1. InxGa1−xAs (x = 0.125)/InxAl1−xP (x = 0.5625) interface, (001) orientation, at the in-plane lattice constant of In0.125Al0.875As: ML-HSE06 with spin–orbit coupling predicted band gap Eg of In0.5625Al0.4375P 2.2 eV
2. AlxGa1−xN (x = 0.5625)/InxGa1−xN (x = 0.0625) interface, (0001) orientation, at the in-plane lattice constant of GaN: ML-HSE06 with spin–orbit coupling predicted band gap Eg of In0.0625Ga0.9375N 3.0 eV
3. ZnxCd1−xSe (x = 0.375)/GaSb interface, (001) orientation, at the in-plane lattice constant of InAs: ML-HSE06 with spin–orbit coupling predicted band gap Eg of GaSb 0.62 eV
4. In0.5Al0.1875Ga0.3125As/In0.9375Ga0.0625As0.5P0.5 interface, (001) orientation, at the in-plane lattice constant of InP: ML-HSE06 with spin–orbit coupling predicted band gap Eg of In0.9375Ga0.0625As0.5P0.5 0.8 eV